Machine-learning estimates for materials that may not exist.

Task: estimate the ML-r2SCAN result for TiBi₃Na₃Se₈ (#166).
Answer: ΔEf -0.9 eV/atom

Q: What does ML-r2SCAN give for the (100) face of Al₃Nb₁₀Sb₃ (#42)?
A: The work function φ is 4.1 eV.